Machine-learning estimates for known or invented materials (not simulated directly).

* monoclinic La₂YAlS₆ (P2₁/c), (101̄) facet, from the bulk band edges: ML-r²SCAN valence band maximum below the vacuum level 5.9 eV
* hexagonal Ba₃SnSb₂O₉ (P6₃/mmc), (101̄3) facet, from the bulk band edges: ML-r²SCAN+U valence band maximum below the vacuum level 4.0 eV
* orthorhombic ordered BaS₀.₂Se₀.₈ (Immm), (105) facet, from the bulk band edges: ML-HSE valence band maximum below the vacuum level 4.9 eV
* monoclinic Na₃Sb₄O (P2₁/c), (001) facet, from the bulk band edges: ML-HSE valence band maximum below the vacuum level 4.0 eV
* trigonal BaCa₂P₂ (P3̄m1), (0001) facet, from the bulk band edges: ML-r²SCAN+rVV10 valence band maximum below the vacuum level 3.1 eV
* rhombohedral Ba₃LaScS₆ (R3̄c), (011̄2) facet, from the bulk band edges: ML-r²SCAN+rVV10 valence band maximum below the vacuum level 3.8 eV
* rhombohedral Sr₂EuTaO₆ (R3), (011̄5) facet, from the bulk band edges: ML-HSE valence band maximum below the vacuum level 6.6 eV
* orthorhombic ScOI (Pmmn), (100) facet, from the bulk band edges: ML-r²SCAN+rVV10 valence band maximum below the vacuum level 6.2 eV